Within ML-r2SCAN+rVV10 shifted to the HSE06 gap, CsAlP2SeS6 (C2) is found to have an onset of direct absorption at 1 per μm of 3.46 eV.
double perovskite Ba2LuNbO6 was studied in ML-r2SCAN shifted to the HSE06 gap, where its onset of direct absorption at 1 per μm equals 4.64 eV.
Within ML-r2SCAN+U shifted to the HSE06 gap, Mn(TeO4)2 (R3) is found to have an onset of direct absorption at 1 per μm of 3.08 eV.
Within ML-r2SCAN+rVV10 shifted to the HSE06 gap, Tl2PtI4Cl2 (C2/m) is found to have an onset of direct absorption at 1 per μm of 1.84 eV.
AlSi2P (I-42d) was studied in ML-r2SCAN+rVV10 shifted to the HSE06 gap, where its onset of direct absorption at 1 per μm equals 2.70 eV.
K8NpIn2Au2I6Cl6 (I-4) was studied in ML-r2SCAN+rVV10 shifted to the HSE06 gap, where its onset of direct absorption at 1 per μm equals 1.89 eV.
Within ML-r2SCAN+rVV10 shifted to the HSE06 gap, Cs2Pb2S3 (C2/c) is found to have an onset of direct absorption at 1 per μm of 2.54 eV.
Within ML-r2SCAN+U shifted to the HSE06 gap, CoCO3 (Cmcm) is found to have an onset of direct absorption at 1 per μm of 4.67 eV.
AlWO3 (C2/c) was studied in ML-r2SCAN+U shifted to the HSE06 gap, where its onset of direct absorption at 1 per μm equals 2.85 eV.
Na3SiTe3 (P21/c) was studied in ML-r2SCAN+rVV10 shifted to the HSE06 gap, where its onset of direct absorption at 1 per μm equals 2.82 eV.
Within ML-r2SCAN shifted to the HSE06 gap, Na2OsF6 (P-3m1) is found to have an onset of direct absorption at 1 per μm of 2.85 eV.
Within ML-r2SCAN shifted to the HSE06 gap, Cu6PS5Br (R3c) is found to have an onset of direct absorption at 1 per μm of 2.51 eV.